Predictions of a model fitted to DFT.

Sb3AsO6 in Pc
functional: ML-HSE06
estimated energy band gap: 3.7 eV

ordered Mg1.5Zn0.5Hg2SF6 in R-3m, no. 166
functional: ML-HSE06
estimated energy band gap: 3.7 eV

La4RuCr5O24 in P1, no. 1
functional: ML-HSE06
estimated energy band gap: 2.4 eV

Mg3OS2 in Fdd2, no. 43
functional: ML-G0W0 with spin-orbit coupling
estimated energy band gap: 5.1 eV